# Neural-network predictions for known or invented materials

Compound & Space group & Case & Theory & Remark & Result \\
\hline
α-BaAlF₅ & - & - & ML-r2SCAN+rVV10 and r2SCAN & - & position of the strongest infrared absorption band 599 cm^-1 \\
YVRuGe2 & I-4m2 & - & ML-DFT-r2SCAN & - & elastic stiffness C13 95 GPa \\
NaLiAcLaH₂N₂ & P4/nmm, No. 129 & - & ML-DFT-r2SCAN & - & me* in the ab plane 0.46 m₀ \\
Ba2CaCuSc2F14 & C2/c & at 300 K & ML-DFT-r2SCAN & - & κ_lat 1.21 W m-1 K-1 \\
Sc₃MgIn₂ intermetallic & P4/mmm, No. 123 & - & ML-DFT-r2SCAN & - & spectral reflectance R(λ) at 633 nm 55.0 % \\
magnesium tin oxide (MgSnO₃) & Pnma, No. 62 & point defect Sb_{Sn}, optimal growth conditions for forming the defect & ML-r2SCAN with HSE06 band edges & further charges may be stable & formation energy at the VBM for charge state -1 5.15 eV \\
Mn₃Cr₃Se₂O₁₆ & P1, No. 1 & - & ML-r2SCAN+U & - & predicted ∂Eg/∂(ln V) -0.04 eV \\
La₃Al₂Pt₂ intermetallic & Immm, No. 71 & - & ML-DFT-r2SCAN & - & bulk modulus 70 GPa \\
AgYP₂O₇ & P2₁/c, No. 14 & - & ML-r2SCAN + spin-orbit coupling & - & bandgap (r2SCAN, SOC included) 3.64 eV \\
ZnMn(WO₄)₂ & I-4m2, No. 119 & - & ML-r2SCAN+U shifted to the HSE06 gap & - & Abbe no. 28.3 \\
La2CuSn4 & Amm2 & - & ML-DFT-r2SCAN & - & smallest intraband plasma frequency 1.93 eV \\
MgPd6Ga & Cmmm & - & ML-DFT-r2SCAN & - & imaginary dielectric function ε2 (interband only) at 1 eV 37.4 \\
Y₂TiGeO₇ & P4/nmm, No. 129 & - & ML-DFT-r2SCAN & - & predicted ∂Eg/∂(ln V) -2.46 eV \\
Nd₃SbSe₃ & R3c, No. 161 & - & ML-r2SCAN shifted to the HSE06 gap & 4f levels left out & predicted absorption onset relative to the band gap 0.180 eV \\
SO₂ & Pbcn, No. 60 & point defect N_{S}, optimal growth conditions for forming the defect & ML-r2SCAN with HSE06 band edges & further charges may be stable & formation energy at the VBM for charge state +2 2.00 eV \\
NbAu₂(10-10) (P6/mmm) grown on MgCu₂(111) (Fd-3m) & - & - & ML-r2SCAN+rVV10 & - & V_CPD -0.12 eV \\
CaAgBi₂ intermetallic & P4/nmm, No. 129 & - & ML-r2SCAN+rVV10 & - & reflectivity at the dip 32.1 % \\
Rb2U2S5 & Cmce & - & ML-r2SCAN+rVV10 & - & conduction-band density-of-states effective mass 6.7 m₀ \\
AlSiSe₃ & P2₁/m, No. 11 & - & ML-DFT-r2SCAN & - & atomic volume 24.5 Å³/atom \\
Rb2Zn3Sn2S8 & Aea2 & - & ML-r2SCAN+rVV10 shifted to the HSE06 gap & - & refractive index for 589 nm light polarised parallel to the c-axis 2.33 \\
MgV₂O₂F₈ & P1, No. 1 & - & ML-r2SCAN + spin-orbit coupling & - & conduction-band spin-splitting constant α 0.0482 eV Å \\
V₃In₂Fe intermetallic & P4/mmm, No. 123 & - & ML-DFT-r2SCAN & - & max. atomic-sphere spin moment ms 2.39 μ_B \\
magnesium technetium oxide (MgTcO₃) & C2, No. 5 & - & ML-DFT-HSE06 & - & refractive index 2.27 \\
Zr₆TiNb₂Cu₃ intermetallic & P2, No. 3 & - & ML-DFT-r2SCAN & - & ρ 7.17 g/cc \\
Ba2HgAs2 & Cmc21 & - & ML-DFT-r2SCAN & - & electronic band gap at the r2SCAN level without SOC 0.32 eV \\
La(OH)2I & P21/m & - & ML-r2SCAN shifted to the HSE06 gap & - & ideal solar cell efficiency for a 0.5 μm thick absorber with direct absorption only 0.0 % \\
KErTe₂(11-20) (R-3m) grown on Ca₂ZnN₂(001) (I4/mmm), fit 2 & - & - & ML-r2SCAN+rVV10 & - & dipole-induced potential shift at the interface 1.86 eV \\
ZnInAsTe & Cc, No. 9 & - & ML-DFT-HSE06 & - & predicted SOC-corrected band gap 0.98 eV \\
Li₄Mg₃Zn₉In₄S₂₀ & P1, No. 1 & point defect P_{S} & ML-r2SCAN+rVV10, against HSE06's band edges & - & trap depth of the deepest defect level, relative to the nearest band edge 1.19 eV \\
strontium thallium nitride (Sr₃TlN) & Pm-3m, No. 221 & - & ML-r2SCAN+rVV10 & - & imaginary dielectric function ε2 (interband only) at 1.25 eV 6.9 \\
Y₄Ga₆AgSn₁₃Pt₄ & Amm2, No. 38 & - & ML-DFT-r2SCAN & - & imaginary dielectric function ε2 (interband only) at 1.25 eV 38.5 \\
CdGeS₃ & Pnma, No. 62 & at a temperature of 300 K & ML-r2SCAN+rVV10 & - & 90% quantile of the κL-weighted phonon frequency distribution 85 cm^-1 \\